formula; method; remark; CBM of the insulator relative to the semiconductor [eV]
Si–a-Al0.9B0.1N interface; ML-r2SCAN with hybrid band edges; "a learned potential made the glass; this method failed a lab check"; 0.99
monolayer MoTe2–a-Ga2Ti2O7 interface; ML-r2SCAN with hybrid band edges; "a learned potential made the glass; this method failed a lab check"; 0.38
monolayer WSe2–a-P0.9Mg0.1O1.43N0.61 interface; ML-r2SCAN with hybrid band edges; "a learned potential made the glass; this method failed a lab check"; 2.17
monolayer MoTe2–a-In0.8Si0.2O1.6 interface; ML-r2SCAN with hybrid band edges; "a learned potential made the glass; this method failed a lab check"; -0.81
monolayer MoS2–a-Al2Si2O7 interface; ML-r2SCAN with hybrid band edges; "a learned potential made the glass; this method failed a lab check"; 2.61
amorphous In0.7Be0.3O1.35 on GaN; ML-r2SCAN with hybrid band edges; "a learned potential made the glass; this method failed a lab check"; -1.11
GaN–a-Pr0.6Sc0.4O1.5 interface; ML-r2SCAN with hybrid band edges; "a learned potential made the glass; this method failed a lab check; 4f levels left out"; 1.59
amorphous Sc2Zn2O5 on InP; ML-r2SCAN with hybrid band edges; "a learned potential made the glass; this method failed a lab check"; 1.57
GaN–a-La0.8Y0.2O1.5 interface; ML-r2SCAN with hybrid band edges; "a learned potential made the glass; this method failed a lab check"; 1.65
4H-SiC–a-Si0.8Sc0.2O1.16P0.5 interface; ML-r2SCAN with hybrid band edges; "a learned potential made the glass; this method failed a lab check"; 2.08
InGaAs2–a-GeZnO3 interface; ML-r2SCAN with hybrid band edges; "a learned potential made the glass; this method failed a lab check"; 1.03
SiGe3–a-SrSe interface; ML-r2SCAN with hybrid band edges; "a learned potential made the glass; this method failed a lab check"; 1.50
monolayer WSe2–a-Si0.8Sr0.2O1.8 interface; ML-r2SCAN with hybrid band edges; "a learned potential made the glass; this method failed a lab check"; 2.16
InP–a-Hf2P2O9 interface; ML-r2SCAN with hybrid band edges; "a learned potential made the glass; this method failed a lab check"; 3.90
GaN–a-Ti0.8Sc0.2O1.9 interface; ML-r2SCAN with hybrid band edges; "a learned potential made the glass; this method failed a lab check"; 0.74
InGaAs2–a-B0.8Ta0.2O1.7 interface; ML-r2SCAN with hybrid band edges; "a learned potential made the glass; this method failed a lab check"; 3.06